Estimates from a network trained on simulations for real and hypothetical materials

We ran ML-r²SCAN on crystalline WZr on amorphous Al2O3 (remark: a learned potential made the glass) and found that its unrelaxed Wad is 3.75 J/m².
We ran ML-r²SCAN on La3Ca on top of Al2O3 (remark: a learned potential made the glass) and found that its unrelaxed Wad is 3.00 J/m².